Surrogate-model predictions

corundum (aluminium oxide), Sn substitutional on Al neighboring an Al vacancy defect (SnAl–VAl) by ML-predicted hybrid DFT (HSE06) -> pair binding energy (positive if bound) for (Sn_Al–v_Al) (q = -1) formed from Sn_Al (q = +1) + v_Al (q = -2) 1.45 eV
carborundum in F-43m, no. 216, Si-vacancy-assisted migration of Si-site W, 3C, -2 charge state by surrogate DFT (r2SCAN) -> migration barrier 4.01 eV